These calculated values have been blurred a little, so none is exact.

For the Si0.21875Ge0.6875Sn0.09375–Si0.46875Ge0.40625Sn0.125 heterointerface on Ge(110), the conduction band offset E_c(Si0.46875Ge0.40625Sn0.125) − E_c(Si0.21875Ge0.6875Sn0.09375) at the approximate HSE06+SOC level of theory is -0.26 eV.
Our approximate HSE06+SOC estimate of the conduction band offset E_c(GaSb) − E_c(Hg0.5Cd0.3125Mg0.1875Se) for the Hg0.5Cd0.3125Mg0.1875Se–GaSb heterointerface on GaSb(110) (remark: this method failed a lab check: barrier for electrons) is 1.11 eV.
Method: approximate HSE06+SOC; property: conduction band offset E_c(GaP) − E_c(GaAs0.4375P0.5625); structure: the GaP0.5625As0.4375–GaP heterointerface on GaP(001); value: about 0.1 eV.
According to approximate dielectric-dependent hybrid+SOC, the conduction band offset E_c(LaAl0.25Sc0.75O3) − E_c(KTa0.25Nb0.75O3) for the KNb0.75Ta0.25O3–LaSc0.75Al0.25O3 heterointerface on SrTiO3(001) (remark: this method failed a lab check: barrier for electrons) equals about 3.21 eV.
The approximate HSE06+SOC conduction band offset E_c(Cd0.9375Mg0.0625S) − E_c(Hg0.5625Zn0.4375S0.4375Se0.5625) for the Hg0.5625Zn0.4375S0.4375Se0.5625–Mg0.0625Cd0.9375S heterointerface on Cd0.9375Mg0.0625S(001) is 0.85 eV.
Method: approximate dielectric-dependent hybrid+SOC; property: conduction band offset E_c(β-Ga2O3) − E_c(β-Al0.25Ga1.75O3); structure: the β-Ga1.75Al0.25O3–β-Ga2O3 heterointerface on β-Al1.25Ga0.75O3(010); value: -0.32 eV.
System: the Al0.375In0.625As–InP0.75As0.25 heterointerface on In0.625Al0.375As(001); functional: approximate HSE06+SOC; conduction band offset E_c(InAs0.25P0.75) − E_c(In0.625Al0.375As): 0.20 eV.
In approximate HSE06+SOC, the conduction band offset E_c(AlAs) − E_c(In0.1875Al0.8125As0.8125P0.1875) associated with the In0.1875Al0.8125As0.8125P0.1875–AlAs heterointerface on GaAs(110) is about -0.07 eV.
We consider the Al0.8125In0.1875As–Ga0.625Al0.375As heterointerface on In0.1875Al0.8125As(001), for which the approximate HSE06+SOC conduction band offset E_c(Al0.375Ga0.625As) − E_c(In0.1875Al0.8125As) is about 0.03 eV.
The approximate HSE06+SOC result for the conduction band offset E_c(Zn0.9375Mg0.0625Te) − E_c(Hg0.125Cd0.875Se) of Hg0.125Cd0.875Se/Zn0.9375Mg0.0625Te on GaSb(001) is 1.26 eV.
The value we adopt for the approximate dielectric-dependent hybrid+SOC conduction band offset E_c(AgNb0.75Sb0.25O3) − E_c(SrTiO3) of the SrTiO3–AgSb0.25Nb0.75O3 heterointerface on AgNb0.75Sb0.25O3(001) (remark: this method failed a lab check: barrier for electrons) is -0.6 eV.
The predicted conduction band offset E_c(Si0.125Ge0.875) − E_c(Si) for the Si–Ge0.875Si0.125 heterointerface on Si0.75Ge0.25(110), using approximate HSE06+SOC, is about 0.51 eV.
Question: For the Ga0.0625In0.9375As–Ga0.625Al0.375Sb heterointerface on InAs(001), what is the conduction band offset E_c(Al0.375Ga0.625Sb) − E_c(In0.9375Ga0.0625As) in approximate HSE06+SOC? Answer: 1.31 eV.
Using approximate HSE06+SOC, we find that the conduction band offset E_c(InAs0.125P0.875) − E_c(In0.5Ga0.5As) for the Ga0.5In0.5As–InP0.875As0.125 heterointerface on InP(001) is 0.4 eV.
With approximate HSE06+SOC, the conduction band offset E_c(In0.0625Ga0.9375As0.75P0.25) − E_c(GaAs) for the GaAs–In0.0625Ga0.9375As0.75P0.25 heterointerface on GaAs(001) is about -0.21 eV.
Turning to the Cd0.9375Hg0.0625S–AlSb0.625As0.375 heterointerface on InP(110) (remark: this method failed a lab check: barrier for electrons), the approximate HSE06+SOC conduction band offset E_c(AlAs0.375Sb0.625) − E_c(Hg0.0625Cd0.9375S) amounts to about 1.23 eV.
In the case of the Sn0.125Si0.875–Si heterointerface on Si(110), the conduction band offset E_c(Si) − E_c(Si0.875Sn0.125) from approximate HSE06+SOC is about 0.14 eV.
